Machine-learning estimates, not calculations

According to ML-predicted HSE06 hybrid DFT, a Ta–Cd defect pair (Ta(Hf)–Cd(Hf)) in baddeleyite-type HfO₂ has a pair binding energy ((Cd(Hf)-Ta(Hf))⁻¹ formed from Cd(Hf)⁻² + Ta(Hf)⁺¹, energy released on pairing) of 0.64 eV.